A fitted model's guesses for real and hypothetical materials (not simulated directly).

According to ML-HSE06 hybrid DFT, La₄VNb₂O₁₂ (lanthanum vanadium niobium oxide) (space group No. 2) has an electronic permittivity of 5.04.
According to ML-r2SCAN meta-GGA, ZnSiO₃ (space group No. 148) has an energy of formation of -2.40 eV per atom.
According to ML-r2SCAN meta-GGA, Ba in Pt at 550 K has a free energy of segregation to grain boundaries of -1.98 eV.
According to ML-r2SCAN+rVV10 with HSE06 band edges, a film of Pt(111) on ZrO2-terminated BaZrO₃(001) has an electron barrier of 2.50 eV.
According to ML-HSE06 hybrid DFT, a vacancy on the Al sublattice (V_{Al}) in SnAl₄O₇ (tin aluminum oxide) (space group No. 31) (remark: further charges may be stable) has a transition level above valence band (0/-1) of 1.61 eV.
At the ML-r2SCAN+rVV10 level, 35Al₂O₃·60.1GeO₂·4.9P₂O₅ glass (remark: a learned potential made the glass) shows a Young's modulus of 95 GPa.
At the ML-r2SCAN meta-GGA level, DySc₃Nb₂AlCu₄Si (space group No. 65) shows a shear modulus of 50 GPa.
According to ML-r2SCAN+rVV10, Cs₂LiVS₄ (cesium lithium vanadium sulfide) (space group No. 70) (temperature: 300) has a mean lattice thermal conductivity with one isotope of each element at 300 K by the Boltzmann equation in r2SCAN of 0.57 W/(m K).
According to ML-r2SCAN meta-GGA, a (001) slab of Ti₄TaW₃N₂ (titanium tantalum tungsten nitride) (space group No. 139) has a surface energy of 1.94 J/m².
At the ML-r2SCAN+rVV10 with HSE06 band edges level, 1L-α-In₂Se₃ (octahedral In down) on a CoSi₂(111) electrode (remark: this method failed a lab check) shows an electron barrier of -0.38 eV.
According to ML-r2SCAN+rVV10, Li2RhSb (space group F-43m) has an estimated band gap of 0.00 eV.
At the ML-r2SCAN meta-GGA level, Sr₂Mg₆Sb₆C₈O₃₇ (space group No. 141) (remark: without LO-TO splitting) shows a top optical phonon of 1548 cm⁻¹.